Output of a DFT surrogate for real and hypothetical materials

compound	space group	case	functional	remark	result
monoclinic Ag2O5S2	Cm, No. 8	-	ML-r2SCAN+rVV10	-	isotopically pure average lattice thermal conductivity at 300 K (r2SCAN, BTE) 0.75 W m⁻¹ K⁻¹
TaGe2 on c-BN(001)	-	-	ML-r2SCAN with HSE06 band edges	this method failed a lab check	E_c − E_F at the interface 3.10 eV
monoclinic Cl9DyNaTa	Cc, No. 9	-	ML-HSE06 hybrid DFT	4f levels left out	predicted electronic band gap 3.86 eV
monoclinic Ca8MgSr4	C2/m, No. 12	-	ML-r2SCAN meta-GGA	-	bulk elastic modulus 15.5 GPa
monoclinic Al4Cu2Sc3	C2/m, No. 12	-	ML-r2SCAN meta-GGA	-	plasma frequency ω_p 3.63 eV
tetragonal Ca4GaMg3	P4/mmm, No. 123	-	ML-r2SCAN meta-GGA	-	bulk elastic modulus 29.2 GPa
a-SiO2–B2O3–Al2O3–TeO2 (73.1 mol% SiO2, 15 mol% B2O3, 4.8 mol% Al2O3, 7.2 mol% TeO2)	-	-	ML-r2SCAN meta-GGA	a learned potential made the glass	static dielectric constant ε_0 4.20
rhombohedral AgIr3	R-3m, No. 166	Ir_Ag + Ag_Ir antisite pair, charge: 0	ML-r2SCAN meta-GGA	-	site-exchange energy for two neighboring atoms 0.38 eV
rhombohedral Ga14O33Sr12	R-3m, No. 166	chlorine-on-oxygen substitution	ML-r2SCAN with HSE06 band edges	further charges may be stable	acceptor ionization energy (0/−) 3.62 eV
amorphous Ni75P15Zr4Si6	-	-	ML-r2SCAN meta-GGA	a learned potential made the glass	density (d) 8.01 g/cm3
PtPb4 contact to Ge (110)	-	-	ML-r2SCAN with HSE06 band edges	this method failed a lab check	E_c − E_F at the interface 0.67 eV
amorphous SiO2/HfO2 interface modified by an oxide layer of 50 at.% Hg and 50 at.% Ta on a cation basis	-	-	ML-r2SCAN meta-GGA	a learned potential made the glass; this method failed a lab check; the HfO2 is largely crystalline	threshold-voltage change (ΔV_TH) -0.603 V